Surrogate-model predictions

When Pm-3m NbRh3(110) with a Fd-3m TiW(110) [bcc (110)] overlayer is calculated with estimated r2SCAN+rVV10, the work of separation is 5.24 J m⁻².
We ran estimated r2SCAN+rVV10 on P42/mnm V8N(100) on C2/m Ni3Sn4(001) and found that its work of separation is 3.9 J m⁻².
We ran estimated r2SCAN+rVV10 on the Mo-ended Mo3Si(001)/Re(0001) interface (remark: this method has passed no lab check, and failed one on pairs that react) and found that its work of separation is 4.51 J m⁻².
We ran estimated r2SCAN+rVV10 on F-43m GaSb(110) with a P3121 B2O3(01-11) overlayer and found that its work of separation is 0.22 J m⁻².
When Fm-3m NiSi2(111) on R-3m RbTbSe2(0001) is calculated with estimated r2SCAN+rVV10 (remark: this method failed a lab check: work of separation), the work of separation is 0.34 J m⁻².
We ran estimated r2SCAN+rVV10 on I-4 Ni3P(110) on Fd-3m LiGa(110) and found that its work of separation is 2.22 J m⁻².
We ran estimated r2SCAN+rVV10 on Immm RbO(001) with a P-62m SrP(10-10) overlayer and found that its work of separation is 0.24 J m⁻².
We ran estimated r2SCAN+rVV10 on the MoB2(01−12)/Ni(111) interface (remark: this method has passed no lab check, and failed one on pairs that react) and found that its work of separation is 3.88 J m⁻².
When I4/mmm TiH2(112) with an Im-3m W(110) overlayer is calculated with estimated r2SCAN+rVV10, the work of separation is 3.33 J m⁻².
When Fddd TiSi2(010) with a P63/mmc Ta2GaC(0001) overlayer is calculated with estimated r2SCAN+rVV10, the work of separation is 4.12 J m⁻².
We ran estimated r2SCAN+rVV10 on P42/mnm TiO2(101) with an I4/mmm In(110) overlayer (remark: this method failed a lab check: work of separation) and found that its work of separation is 0.58 J m⁻².
We ran estimated r2SCAN+rVV10 on Pm-3m LaPb3(100) on P63/mmc Lu(0001) and found that its work of separation is 2.26 J m⁻².
When R-3m GeSb2Te4(0001) with a P-62m Pt2Ge(10-10) overlayer is calculated with estimated r2SCAN+rVV10 (remark: this method failed a lab check: work of separation), the work of separation is 1.07 J m⁻².
When P21/m ZrSe3(101) with a Pbam Y4C5(100) overlayer is calculated with estimated r2SCAN+rVV10 (remark: this method failed a lab check: work of separation), the work of separation is 2.21 J m⁻².
We ran estimated r2SCAN+rVV10 on Pnnm Zr2Se(010) on R-3 BiI3(0001) (remark: this method failed a lab check: work of separation) and found that its work of separation is 1.33 J m⁻².
When Cmcm TiSi2(010) with a P63/mmc Tc(0001) overlayer is calculated with estimated r2SCAN+rVV10, the work of separation is 4.55 J m⁻².
We ran estimated r2SCAN+rVV10 on Pm-3m LuMg(110) with a Fm-3m VN(100) overlayer and found that its work of separation is 2.55 J m⁻².
When P4/mmm CuAu(001) on Cmc21 Cs2Se3(010) is calculated with estimated r2SCAN+rVV10 (remark: this method failed a lab check: work of separation), the work of separation is 1.18 J m⁻².
We ran estimated r2SCAN+rVV10 on the Pd2Si(11−21)/Pt(111) interface (remark: this method has passed no lab check, and failed one on pairs that react) and found that its work of separation is 3.86 J m⁻².
We ran estimated r2SCAN+rVV10 on R-3 ZnPtF6(01-12) with a P2/c InTaO4(110) overlayer and found that its work of separation is 0.64 J m⁻².
We ran estimated r2SCAN+rVV10 on P63/mmc Tm(10-10) with a Fd-3m TiW(111) [bcc (111)] overlayer and found that its work of separation is 3.63 J m⁻².
When R-3m CuAlO2(01-12) with a Fm-3m K2SiF6(110) overlayer is calculated with estimated r2SCAN+rVV10, the work of separation is 0.32 J m⁻².
When P-3m1 SrMg2Sb2(10-11) with a P63mc InN(10-10) overlayer is calculated with estimated r2SCAN+rVV10, the work of separation is 1.15 J m⁻².
When Fm-3m LaH2(111) with a Cmcm HfTe5(010) overlayer is calculated with estimated r2SCAN+rVV10, the work of separation is 1.43 J m⁻².